Machine-learning estimates, not calculations

Cr2O3(0001) (R-3c)/GeSb2Te4(0001) (R-3m) by ML-predicted r²SCAN+rVV10 => work of separation 0.5 J/m²
Fm-3m Co2FeAl(100) on P4/nmm LaSF(101) by ML-predicted r²SCAN+rVV10 (remark: this method failed a lab check: work of separation) => work of separation 2.1 J/m²
B13C2(0001) (R-3m)/Nb4AlC3(0001) (P63/mmc) by ML-predicted r²SCAN+rVV10 => work of separation 5.2 J/m²
P-6m2 LiPd(10-10) on I41/amd Sn(110) by ML-predicted r²SCAN+rVV10 => work of separation 2.5 J/m²
IrO2(101) (P42/mnm)/HfMo2(110) (Fd-3m) by ML-predicted r²SCAN+rVV10 => work of separation 5.1 J/m²
TmN(100) (Fm-3m)/LiBr(100) (Fm-3m) by ML-predicted r²SCAN+rVV10 => work of separation 0.4 J/m²
Ti2GaN(0001) (P63/mmc)/KErTe2(10-14) (R-3m) by ML-predicted r²SCAN+rVV10 (remark: this method failed a lab check: work of separation) => work of separation 1.6 J/m²
NiAl(110) on TaN-ended Ta2N(10−11) (ε-Fe2N structure) by ML-predicted r²SCAN+rVV10 (remark: this method has passed no lab check, and failed one on pairs that react) => work of separation 2.6 J/m²
Be(10-10) (P63/mmc)/PdGe(111) (Pnma) by ML-predicted r²SCAN+rVV10 => work of separation 2.8 J/m²
ScSb(100) (Fm-3m)/PbCl2(100) (Pnma) by ML-predicted r²SCAN+rVV10 (remark: this method failed a lab check: work of separation) => work of separation 0.6 J/m²
Fd-3m SrPd2(110) on Pbam Ca2SnO4(101) by ML-predicted r²SCAN+rVV10 (remark: this method failed a lab check: work of separation) => work of separation 1.5 J/m²
TiAlN2(001) (P4/mmm) [rock salt (100)]/Ti2O3(11-20) (R-3c) by ML-predicted r²SCAN+rVV10 => work of separation 2.7 J/m²